Estimated by a model fitted to DFT

Au(100) on Cu(100) by ML-predicted r2SCAN+rVV10 -> work of separation 3.11 J/m²
YSb(100) on ZrN(100) by ML-predicted r2SCAN+rVV10 -> work of separation 1.09 J/m²